Estimates from a network trained on simulations for known or invented materials

ML-r2SCAN+rVV10 run on P14H14Br2TaO4 (#15) finished: mean atomic volume = 16 Å^3/atom
ML-r2SCAN+rVV10 run on Sr2CdF6 (#139) finished: mean atomic volume = 15 Å^3/atom
ML-r2SCAN meta-GGA run on CuHg7 (#187) finished: mean atomic volume = 23 Å^3/atom
ML-r2SCAN meta-GGA run on CaVNiP2 (I-4m2) finished: mean atomic volume = 17 Å^3/atom
ML-rev-vdW-DF2 run on Zn2Ga2Te2Se3 (#164) finished: mean atomic volume = 27 Å^3/atom
ML-r2SCAN+rVV10 run on Nd3YSn3BBr3O12 (#1) finished: mean atomic volume = 16 Å^3/atom
ML-r2SCAN meta-GGA run on Pd6Cd2B (Fm-3m) finished: mean atomic volume = 15 Å^3/atom
ML-r2SCAN meta-GGA run on La3Ir2CoHf3 (#189) finished: mean atomic volume = 23 Å^3/atom